Surrogate-model predictions

| Compound | Method | Remark | Work of separation W_sep [J/m^2] |
|---|---|---|---|
| P6/mmm YSi2(11-20) on Pm-3m FeNi3(110) | ML-predicted r²SCAN+rVV10 | - | 3.5 |
| rhombohedral KNdS2(0001) on rhombohedral Fe2O3(0001) | ML-predicted r²SCAN+rVV10 | - | 0.82 |
| monoclinic Pt3Si(10-1) on tetragonal Sr2ZnN2(001) | ML-predicted r²SCAN+rVV10 | this method failed a lab check: work of separation | 2.07 |
| hexagonal Be(10-10) on cubic TiRe(111) | ML-predicted r²SCAN+rVV10 | - | 4.94 |
| orthorhombic ZrSi(010) on tetragonal TaTe4(110) | ML-predicted r²SCAN+rVV10 | - | 0.79 |
| cubic Mg3NF3(100) on trigonal PtS2(0001) | ML-predicted r²SCAN+rVV10 | - | 0.55 |
| R3m BaTiO3(11-20) on P3121 GeO2(10-10) | ML-predicted r²SCAN+rVV10 | - | 2.3 |
| tetragonal HgCdTe2(112) [zincblende (110)] on tetragonal Ga2AsP(100) [zincblende (110)] | ML-predicted r²SCAN+rVV10 | - | 0.64 |
| tetragonal TaAs(103) on hexagonal WN(10-10) | ML-predicted r²SCAN+rVV10 | - | 1.03 |
| cubic Rh(100) on tetragonal PbTiO3(210) | ML-predicted r²SCAN+rVV10 | this method failed a lab check: work of separation | 1.88 |
| orthorhombic Cr3C2(001) on hexagonal SrIn2P2(0001) | ML-predicted r²SCAN+rVV10 | this method failed a lab check: work of separation | 2.34 |
| cubic Ti3InN(110) on cubic TiCoSb(110) | ML-predicted r²SCAN+rVV10 | this method failed a lab check: work of separation | 3.7 |
| cubic V3Sb(110) on cubic NbIr3(111) | ML-predicted r²SCAN+rVV10 | - | 5.22 |
| hexagonal Mg(10-10) on cubic NbN(100) | ML-predicted r²SCAN+rVV10 | - | 1.49 |
| P-4m2 InGaAs2(001) [zincblende (100)] on P21/c NdS2(010) | ML-predicted r²SCAN+rVV10 | - | 1.01 |
| cubic CaF2(111) on monoclinic HfSe3(10-1) | ML-predicted r²SCAN+rVV10 | - | 0.44 |
| trigonal GeO2(10-11) on hexagonal AlN(10-10) | ML-predicted r²SCAN+rVV10 | - | 1.88 |
| cubic HoHg(110) on cubic BaZrO3(110) | ML-predicted r²SCAN+rVV10 | this method failed a lab check: work of separation | 1.65 |
| P42/mnm CoF2(100) on Pnma SrTa2O6(100) | ML-predicted r²SCAN+rVV10 | - | 1.2 |
| hexagonal PtSb(10-10) on monoclinic Ba2ZnO3(001) | ML-predicted r²SCAN+rVV10 | this method failed a lab check: work of separation | 0.8 |
| cubic Cr(100) on cubic CrN(100) | ML-predicted r²SCAN+rVV10 | this method failed a lab check: work of separation | 3.15 |
| orthorhombic HfSi2(021) on cubic V(100) | ML-predicted r²SCAN+rVV10 | - | 4.21 |
| cubic MgCu2(100) on monoclinic Pd7Se2(10-1) | ML-predicted r²SCAN+rVV10 | - | 3.12 |
| Ibam V6Si5(010) on Fm-3m Al(100) | ML-predicted r²SCAN+rVV10 | - | 3.03 |
| cubic TiC(100) on cubic TiW(100) [bcc (100)] | ML-predicted r²SCAN+rVV10 | - | 4.95 |
| P4/mmm CuAu(110) on P63/mcm Hf5Si3(0001) | ML-predicted r²SCAN+rVV10 | - | 3.86 |
| P-43n Ag3PO4(110) on I4mm Pb2ZrTiO6(100) [perovskite (110)] | ML-predicted r²SCAN+rVV10 | - | 1.38 |
| cubic CoCr2O4(100) on tetragonal SrS2(112) | ML-predicted r²SCAN+rVV10 | - | 1.7 |
| cubic Ac(111) on hexagonal YGa2(0001) | ML-predicted r²SCAN+rVV10 | - | 2.82 |
| tetragonal ZrH2(101) on tetragonal Hf3Te2(001) | ML-predicted r²SCAN+rVV10 | - | 0.62 |
| orthorhombic Ag3Sn(001) on tetragonal Hf5Te4(110) | ML-predicted r²SCAN+rVV10 | - | 1.1 |
| trigonal HfTe2(0001) on cubic NaCl(110) | ML-predicted r²SCAN+rVV10 | this method failed a lab check: work of separation | 0.21 |